Predictions of a model fitted to DFT for possibly hypothetical materials (not simulated directly)

At the ML-r2SCAN+rVV10 level, melt-quenched amorphous In0.78Si0.14Ge0.08O1.61 (remark: a learned potential made the glass) shows a ΔEf of -1.97 eV atom⁻¹.

At the ML-r²SCAN level, a-B35Co49Hf16 (remark: a learned potential made the glass; the modulus is about 15% above a fully relaxed glass's) shows an elastic modulus (E) of 205 GPa.

According to ML-HSE, C14H14F6N2O6S2 [P-1] has a predicted band gap of 4.44 eV.

At the ML-r2SCAN+rVV10 level, YCuS2(100) on YScO3(110) (remark: this method failed a lab check) shows a work of separation per unit area of 1.38 J m-2.

At the ML-HSE level, Al6In5O15F3 [P63/m] shows an optical permittivity ε_opt of 3.19.

According to an ML model of a learned potential, melt-quenched amorphous Ga19Ge23Se16Si42 has a specific mass of 4.24 g/cm³.

According to ML-r²SCAN, amorphous B oxynitride with 18% N (remark: a learned potential made the glass) has a static dielectric constant of 3.90.

At the ML-r2SCAN+rVV10 with HSE06 band edges level, monolayer phosphorene on Pt3Sn(111) (remark: this method failed a lab check) shows a Schottky barrier Φn of 0.44 eV.

At the ML-r²SCAN level, the (001) face of intermetallic PtSc2 [Immm] shows a workfunction of 2.92 eV.

According to ML-r2SCAN+rVV10 with HSE06 band edges, the V(110)/LaPO4(001) interface has a Schottky barrier Φn of 2.57 eV.

According to ML-r²SCAN, melt-quenched amorphous Si0.57Ba0.34K0.06P0.03O1.585 (remark: a learned potential made the glass) has a static dielectric constant of 8.7.

According to ML-r²SCAN, a stack with a mixed oxide of tellurium (75%) and holmium (25%) between amorphous SiO2 and amorphous HfO2 (remark: a learned potential made the glass; this method failed a lab check; the HfO2 is largely crystalline) has a threshold-voltage change (ΔVTH) of -0.687 V.

At the ML-r²SCAN level, amorphous Al86Si12Ti2 oxide (remark: a learned potential made the glass) shows a formation energy E_f of -3.09 eV atom⁻¹.

According to ML-r²SCAN, intermetallic NaMgAl3 [I-4m2] has a shear modulus of elasticity of 27.8 GPa.

According to ML-r2SCAN+U, La2ReWO6 [P21/c] has an effective mass of a hole (m*h) of 3.3 m_0.

At the ML-r²SCAN level, AgK5ClO2F [P-1] shows an optical permittivity ε_opt of 2.68.

According to ML-r²SCAN, cesium zirconium nitride (CsZrN) [P4/nmm] has an incompressibility of 25.1 GPa.

According to ML-r²SCAN, melt-quenched amorphous Sc0.73Hf0.22Ba0.05O1.585 (remark: a learned potential made the glass) has a static dielectric constant of 19.6.

According to ML-r2SCAN+rVV10, RbCeS2 [R-3m] has a CBM effective mass of 2.47 m_0.

According to ML-r2SCAN+rVV10, amorphous Nb36La33Ta31 oxide (remark: a learned potential made the glass) has an elastic modulus (E) of 78 GPa.

According to an ML model of a learned potential, melt-quenched amorphous Si0.48Y0.42Ti0.1OxNy (N/(N+O) = 0.14) has a specific mass of 3.83 g/cm³.

At the ML-r2SCAN+rVV10 level, BaCdF4 [C2/c] shows an effective mass of a hole (m*h) of 6.0 m_0.

At the ML-r²SCAN level, potassium strontium selenide (K2SrSe2) [P-3m1] shows an effective mass of a hole (m*h) of 1.99 m_0.

According to ML-r2SCAN+rVV10, Bi2O2S(021) on Si(111), coincidence cell 2 (remark: this method failed a lab check) has a work of separation per unit area of 1.76 J m-2.